Pb$_3$Ta$_6$Si$_4$O$_{26}$ (P$\bar{6}$2m), evaluated at temperature T = 300 K; ML-DFT-r2SCAN; anharmonic linewidth/frequency (heat-capacity-weighted, %) 5.57
Ba$_4$Li$_2$UPb$_2$F$_{24}$ (P$\bar{1}$); ML-r²SCAN + SOC; spin-orbit-induced spin splitting in the valence band 0.00 meV
Pt$_2$SeS$_3$ (C2/m), evaluated at temperature T = 300 K; ML-r²SCAN+rVV10; phonon thermal conductivity κ$_{ph}$ in grains of size 100 nm 22.8 W/m·K
SrWCuSi$_2$ (I$\bar{4}$m2); ML-DFT-r2SCAN; resistivity scaling figure of merit ρλ for the best axis 15.7 ×10⁻¹⁶ Ω m²
Ti$_8$FeNi$_3$ (P4/mmm); ML-DFT-r2SCAN; ρλ along the worst axis 23.5 ×10⁻¹⁶ Ω m²
Ag$_3$ScF$_6$ (P2$_1$/c); ML-DFT-r2SCAN; r²SCAN bandgap excluding SOC 2.08 eV
GaCr$_3$VSe$_8$ (Cm); ML-DFT-r2SCAN; electron DOS effective mass 3.0 mₑ
Cd4La2Sb3O2 (I4/mmm); ML-r²SCAN+rVV10; reflectance trough wavelength 529 nm
CaMg$_6$Zr$_2$ (P4/mmm); ML-DFT-r2SCAN; Drude plasma energy (maximum over directions) 4.00 eV
BaAg2SbTe4 (I222); ML-r²SCAN+rVV10; N(E$_F$) 0.393 per eV per atom
LaPt$_2$Zn$_2$ (I4/mmm); ML-DFT-r2SCAN; C$_{44}$ 28.7 GPa
Na2Zn(TaO4)(OH) (P-1), at 300 K; ML-DFT-r2SCAN; percentage contribution of tunneling to thermal conductivity 22.0
LiSe (I4/mcm), at 300 K; ML-r²SCAN+rVV10; lattice thermal diffusivity α$_L$ 1.09 mm²/s
V$_2$CoFe$_2$CuGa$_2$ (P$\bar{4}$m2); ML-DFT-r2SCAN; R(633 nm) 54.7 %
MgHfN2 (P63/mmc); ML-DFT-r2SCAN; phonon free energy F$_{ph}$(50 K) 68.5 meV per atom
Ni2HoGe2 (I4/mmm); ML-DFT-r2SCAN (remark: probably metallic, and in good metals electrons carry most of the heat); minimum lattice contribution to the thermal conductivity 0.85 W/m·K
Mg$_2$WAg$_9$ (R32); ML-DFT-r2SCAN; longitudinal sound velocity 3.91 km/s
Sr9Sc2Ag21Au4 (I4132); ML-DFT-r2SCAN; interband imaginary permittivity ε″ at 2 eV 11.7
RhMoO4 (I41md); ML-r²SCAN+U shifted to the HSE06 gap; ideal solar cell efficiency for a 0.5 μm thick absorber with direct absorption only 24.9 %
Si$_3$GeO$_8$ (Immm), Mo substitutional on Si; ML-r²SCAN, against HSE06's band edges; ionisation energy of the defect's deepest level with respect to the closer band edge 3.01 eV
RbAu(ClO$_3$)$_4$ (C2); ML-DFT-r2SCAN; maximum longitudinal piezoelectric voltage coefficient g$_{33}$* 159 mV m/N
LaTiS$_2$ (P4/mmm); ML-DFT-r2SCAN; interband imaginary permittivity ε″ at 0.75 eV 26.4
sodium indate (NaInO$_2$) (P$\bar{4}$m2); ML-DFT-r2SCAN; phonon free energy F$_{ph}$(200 K) 41.3 meV per atom
NaScBr4 (C2/c); ML-DFT-r2SCAN; r²SCAN bandgap excluding SOC 3.28 eV
RhZnTa (Pmmm); ML-DFT-r2SCAN; reflectance trough wavelength 529 nm
In$_{13}$Ga$_7$Se$_7$S$_{73}$ glass; ML-r²SCAN+rVV10 (remark: a learned potential made the glass); average CN 2.7
PrEuTiO$_4$ (P4/nmm); ML-r²SCAN+U (remark: 4f moments left out); magnetic polarization J 0.730 T
ThAs$_8$O$_{18}$ (C2/c), (110) facet, from the bulk band edges; ML-DFT-r2SCAN; CBM depth below vacuum 2.80 eV
NRb$_4$RbF$_2$ (Pmna); ML-r²SCAN + SOC; SOC-corrected r2SCAN band gap 0.59 eV
Ac2Cl2OS (P-3m1); ML-r²SCAN shifted to the HSE06 gap; real part of the refractive index at 589 nm with the electric field perpendicular to c 2.10
DyZn$_2$ (Imma); ML-DFT-r2SCAN; average interband ε₂ between 800 and 2500 nm 38.0
MnGe$_2$O$_5$ (Pnma); ML-DFT-HSE06; magnetic energy difference ΔE = E$_{other}$ − E$_{FM}$ (lowest-energy other order) -11 meV per magnetic atom